Estimates, from a fitted model

Columns: ML-estimated Debye temperature [K]; ML-estimated energy of formation [eV/atom]; ML-estimated highest phonon frequency [cm^-1]; ML-estimated temperature of fusion [K]
V4SiNi: 534 -0.40 420 1900
Fe0.67Cr0.33Sb2 (Pnnm): 292 -0.07 270 1100
ScPt$_{2}$B$_{2}$C: 365 -0.58 1300 2000
Ti3As: 330 -0.71 350 1900
intermetallic EuPt$_{4}$: 231 -0.61 200 2100
LaMo$_{2}$S$_{4}$ (lanthanum molybdenum sulfide): 338 -1.35 400 1800
NiB2N: 781 -0.41 1300 1500
Mo0.71V0.29: 448 -0.10 300 2400
NiPSe: 363 -0.38 400 1100
Ce$_{0.637}$La$_{0.273}$Zr$_{4}$Sb$_{11.97}$ (cerium lanthanum zirconium antimonide): 264 -0.66 220 1600
TbPbS$_{4}$ (terbium lead sulfide): 231 -1.12 410 1300
AuGa$_{1.99}$S$_{0.01}$ (gold gallium sulfide): 188 -0.22 160 750
Sr$_{3}$Be$_{6}$Er$_{2}$NiO$_{13}$: 552 -3.09 1000 1900
EuSi4B4: 618 -0.32 830 1700
Cl$_{10}$Co$_{15}$O$_{34}$Se$_{12}$: 319 -1.11 770 1000
GdTe$_{2}$Se: 175 -1.21 190 1400
LuP₂N₄ (P4₂/mnm, #136): 546 -1.14 1200 1800
Sm$_{3}$Sb$_{4}$Ni$_{7}$: 277 -0.68 220 1600
intermetallic PdRe: 383 -0.04 200 2200
intermetallic Al$_{7}$Tl: 305 0.04 320 810
intermetallic In$_{4}$Rh: 209 -0.29 210 820
PdAs$_{0.9}$Sb$_{0.1}$ (Pnma, no. 62): 231 -0.40 240 1000
Er$_{5}$Cu$_{2}$O$_{9}$F: 370 -3.21 650 2000
intermetallic CeGa$_{2}$Ir$_{3}$: 310 -0.70 280 2100